LiFeCr2O8 [P-3m1, no. 164] / ML-r2SCAN+U / estimated gap slope with log volume: 0.79 eV
Rb3Mg18Bi5Sb8 [Cm, no. 8] / ML-DFT (r2SCAN) / electron polaron mass: 0.258 m_e
Y2AuSe [Cmcm, no. 63] / ML-DFT (r2SCAN) / least unscreened plasma energy over polarisations: 1.81 eV
Cu6Pd5Ge [Immm, no. 71] / ML-DFT (r2SCAN) / sunlight absorbed by an opaque piece: 32.9 %
CaInCuRh4 [P3] / ML-DFT (r2SCAN) / lowest plasma frequency: 2.14 eV
K3La2AcTe6 [P-1, no. 2] / ML-r2SCAN+rVV10 / distance to the next valence band: 0.003 eV
Na3LiMoSO8 [P2_13, no. 198] / ML-DFT (r2SCAN) / largest harvesting figure: 0.63 GPa
Cs2TlScBr6 [Fm-3m, no. 225] / ML-r2SCAN+rVV10 / formation energy with spin-orbit coupling: -1.83 eV/atom
GdGaWO6 [P-31c] / ML-DFT (r2SCAN) / hole mass (along c): 2.01 m_e
Cs2ZrGe3O9 [P21] / ML-r2SCAN shifted to the HSE06 gap / estimated onset above band gap: 0.378 eV
Co3MnSe4 [P-3m1, no. 164] / ML-r2SCAN+rVV10 / interband ε2 (3 eV): 8.1
SiMoO4 [I4_1/amd, no. 141] / ML-r2SCAN+U / minimum lattice thermal conductivity: 2.15 W/(m K)